We used a machine-learned model to estimate what the named method would give for every value below; these are not calculations or measurements. Some random noise has been added.

The estimated HSE06 result for the defect-pair binding energy of an interstitial Sc atom and interstitial Ag on neighbouring sites in zinc-blende GaP (remark: all defects neutral) is about 0.6 eV.
Density functional theory with estimated HSE06 puts the pair binding energy for the 1NN complex of the Be_Y substitutional defect with the Y vacancy in Y2O3 (Ia-3) (remark: all defects neutral) at 0.5 eV.
The estimated r2SCAN result for the relaxed separation work of Cu(001) on baddeleyite-type ZrO2(-111) with 10.1 atoms of C per square nanometre where the two meet (remark: not checked against measurements) is 0.14 J/m2.
This section concerns Y2In on Si(001) with one Se atom in place of a host Si atom at the interface (remark: an idealized interface), whose interfacial segregation energy (energy at the preferred interface site, taking the semiconductor interior as zero) in estimated r2SCAN is about -3.1 eV.
What does estimated r2SCAN give for the solute segregation energy (energy with the dopant at its preferred interface site less that with it in the semiconductor) of the Ir/Ge(001) interface with one Be atom in place of a host Ge atom (remark: an idealized interface)? -1.00 eV.
Note on the Pd interstitial in the first coordination shell of Pt occupying one Al site in θ-Al2O3: binding energy (drop in energy from two distant neutral defects to one neutral pair) with estimated HSE06 is 0.7 eV.
For the Zr_i defect next to Se on the S sublattice in zinc-blende ZnS, we find the estimated HSE06 pair stabilization energy (energy saved by combining two neutral defects into a neutral complex) to be 0.40 eV.
The pairing energy (isolated neutral defects minus neutral pair, positive if bound) that estimated HSE06 assigns to a pair of adjacent defects in Ge comprising a vacancy and one Sr atom in place of a host Ge atom is 2.8 eV.
In the case of C occupying one Si site at the interface of Zr2Si on SiGe(110) (remark: an idealized interface), the segregation energy (final minus initial energy as the dopant leaves the semiconductor interior for the best interface site) from estimated r2SCAN is about -1.82 eV.
Checked the estimated HSE06 pair dissociation energy (energy needed to split the neutral pair into isolated neutral defects) for C occupying one Si site adjacent to substitutional Cd on the Si site in SiGe, ordered as zinc blende (the real alloy is random) and got about 0.1 eV.
The work of separation for W(110) on S-ended 211 MAX-type Ti2SC(0001) with 4.5 Cr atoms per square nanometre trapped beneath the film (remark: not checked against measurements), according to estimated r2SCAN, is 2.2 J/m².
Here the binding energy (energy released when two neutral defects form a neutral pair) for Sb substituting for O next to an empty Cu lattice site in cuprite Cu2O is given by estimated HSE06 as about 1.6 eV.
